| Crystal | Space group | System | Method | Remark | Result |
|---|---|---|---|---|---|
| bilayer TaO3 | - | - | ML-r2SCAN+rVV10 | this method failed a lab check | energy per unit area required to separate the layers 0.43 J m-2 |
| Yb2Mg3In | P6_3/mmc | (11-20) slab | ML-r2SCAN meta-GGA | - | r²SCAN ΔE_ads(N) -1.7 eV |
| NbSiP | P4/nmm | - | ML-r2SCAN meta-GGA | - | electron-phonon resistivity at 300 K 35 uOhm cm |
| GaTe3F4 | P1 | - | ML-r2SCAN meta-GGA | - | ion-clamped dielectric constant (r²SCAN) 6.1 |
| Li2GeS3 | C2/c | (001) slab, from the bulk band edges | ML-r2SCAN meta-GGA | - | valence band maximum below the vacuum level 4.7 eV |
| amorphous Al49Y26Si25 oxynitride with 43% N | - | - | ML-r2SCAN meta-GGA | a learned potential made the glass | static relative permittivity ε_r 12 |
| Te2S3 | P3221 | - | ML-r2SCAN meta-GGA | - | estimated E_g 1.0 eV |
| La2Au3Tb4As | P-4m2 | - | ML-r2SCAN meta-GGA | - | shear modulus 21 GPa |
| β-Al1.5In0.25Ga0.25O3/β-Al0.75In0.25GaO3 heterostructure, strained to β-Al1.5Ga0.5O3 (010) | - | - | an ML model of a dielectric-dependent hybrid+SOC | this method failed a lab check | CBO (β-Al0.75In0.25GaO3 − β-Al1.5In0.25Ga0.25O3) -0.5 eV |
| RbSmO2(10-14) with a Cs2O(0001) overlayer | - | - | ML-r2SCAN+rVV10 with HSE06 band edges | 4f levels left out | VBO (Cs2O − RbSmO2) 2.1 eV |
| TiNb3O6(11-20)/PdTe(10-10) interface | - | - | ML-r2SCAN+rVV10 | this method failed a lab check | work per unit area to separate the interface into two free surfaces 0.7 J m-2 |
| Ca3BiN(110) with an AcH2(110) overlayer | - | - | ML-r2SCAN+rVV10 with HSE06 band edges | this method failed a lab check | n-type SBH 0.3 eV |
| BaSiO3 | R-3m | P on O's site, in the growth that favours it most | ML-r2SCAN with HSE06 band edges | further charges may be stable | defect formation energy with E_F halfway between the VBM and CBM 3.6 eV |
| Cu2SiO4 | Fd-3m | (311) slab | ML-r2SCAN meta-GGA | - | E_surf 1.2 J m-2 |
| YNiAl4 | Cmcm | - | ML-r2SCAN meta-GGA | - | electron-phonon resistivity at 300 K 18 uOhm cm |
| NiAl(110) contact to 1L ZrS2 | - | - | ML-r2SCAN+rVV10 | - | unrelaxed work of adhesion 0.9 J m-2 |